tetragonal MnFeNb2 (P4/mmm, #123) by ML-r²SCAN -> Drude plasma energy ħΩ_p 4.78 eV